Formula, Space group, Theory, Result
VRh2, "P-3m1, #164", "ML-r²SCAN, quasi-harmonic to first order", mean linear thermal expansion at 300 K by r2SCAN 9.1 10⁻⁶/K
MnSi2, "Cmcm, #63", ML-DFT-r2SCAN, mean linear thermal expansion at 300 K 9.6 ppm/K
VFe2C2, "C2, #5", ML-DFT-r2SCAN, mean linear thermal expansion at 300 K 6.8 ppm/K
CuGa3P2S2, Pm, ML-DFT-r2SCAN, mean linear thermal expansion at 300 K 7.7 ppm/K
KV2Ge2O9, "P4/n, #85", ML-r²SCAN+U, mean linear thermal expansion at 300 K 13.3 ppm/K
Sr6Mg23Zn, "Fm-3m, #225", "ML-r²SCAN, quasi-harmonic to first order", mean linear thermal expansion at 300 K by r2SCAN 19.1 10⁻⁶/K
ScTa3Fe12B2Au6, P-6m2, ML-DFT-r2SCAN, mean linear thermal expansion at 300 K 10.5 ppm/K
La3Ni6Ir2, "Pca21, #29", "ML-r²SCAN, quasi-harmonic to first order", mean linear thermal expansion at 300 K by r2SCAN 10.8 10⁻⁶/K
Ni8TePt4Se3, "P-6m2, #187", "ML-r²SCAN, quasi-harmonic to first order", mean linear thermal expansion at 300 K by r2SCAN 13.7 10⁻⁶/K
Hf2ZrN2, "P-3c1, #165", "ML-r²SCAN, quasi-harmonic to first order", mean linear thermal expansion at 300 K by r2SCAN 6.1 10⁻⁶/K
Sc5Ti3AgN6, "I41/amd, #141", ML-DFT-r2SCAN, mean linear thermal expansion at 300 K 7.7 ppm/K
SrCaO2, "R-3m, #166", "ML-r²SCAN, quasi-harmonic to first order", mean linear thermal expansion at 300 K by r2SCAN 12.6 10⁻⁶/K
YIn2, Fd-3m, "ML-r²SCAN, quasi-harmonic to first order", mean linear thermal expansion at 300 K by r2SCAN 15.2 10⁻⁶/K
ZnAl2SiN4, "Pnma, #62", "ML-r²SCAN, quasi-harmonic to first order", mean linear thermal expansion at 300 K by r2SCAN 3.6 10⁻⁶/K
BeMo6O12, Im-3, "ML-r²SCAN, quasi-harmonic to first order", mean linear thermal expansion at 300 K by r2SCAN 4.6 10⁻⁶/K
Ca3AlN, "Pm-3m, #221", "ML-r²SCAN, quasi-harmonic to first order", mean linear thermal expansion at 300 K by r2SCAN 13.3 10⁻⁶/K
Zr3AlLa2, P-31m, ML-DFT-r2SCAN, mean linear thermal expansion at 300 K 9.3 ppm/K
Gd4Ru3O12, "Iba2, #45", "ML-r²SCAN, quasi-harmonic to first order", mean linear thermal expansion at 300 K by r2SCAN 6.8 10⁻⁶/K
Zr3Cr4Ge4, Immm, "ML-r²SCAN, quasi-harmonic to first order", mean linear thermal expansion at 300 K by r2SCAN 10.5 10⁻⁶/K
Y3TaO7, "C2221, #20", ML-DFT-r2SCAN, mean linear thermal expansion at 300 K 4.3 ppm/K
ZnCo10Pd2Pt7, "P4/mmm, #123", "ML-r²SCAN, quasi-harmonic to first order", mean linear thermal expansion at 300 K by r2SCAN 11.3 10⁻⁶/K
Ti9Rh4Ge, I4/mcm, "ML-r²SCAN, quasi-harmonic to first order", mean linear thermal expansion at 300 K by r2SCAN 8.8 10⁻⁶/K
GaSi3C3N, "Pm, #6", ML-DFT-r2SCAN, mean linear thermal expansion at 300 K 2.7 ppm/K
Ca5Ge3, "I4/mcm, #140", ML-DFT-r2SCAN, mean linear thermal expansion at 300 K 15.8 ppm/K